crystal, symmetry, system, theory, remark, result
Li2Pt(IO3)6, P3, Cl on O's site, ML-DFT-HSE06, further charges may be stable, (0/-1) level relative to the valence band maximum 2.80 eV
TiNi2Ga on O-terminated diamond(001), -, -, ML-DFT-r2SCAN, -, interfacial energy σ -3.64 J/m²
C14H15NO3 (010) surface, "P21, #4", from the bulk band edges, ML-r²SCAN+rVV10, -, ionisation energy 5.43 eV
Zn3Ge3N4, "P2, #3", -, ML-DFT-r2SCAN, -, free-carrier plasma frequency 2.29 eV
Rb2Ca2La2CeTe2O6, "C2/m, #12", -, ML-DFT-HSE06, -, estimated bandgap 1.77 eV
K6Ba2MnAg10Te11, "P-3m1, #164", -, ML-optB86b-vdW, -, estimated bandgap 0.40 eV
HfZrCo2Sb2, Pm, -, ML-DFT-r2SCAN, -, estimated bandgap 1.27 eV
"Immm Na2PtO2(010) on P6/mmm CoSn(20-21), fit 4", -, -, ML-r²SCAN+rVV10, this method failed a lab check, work of interfacial separation 1.22 J/m²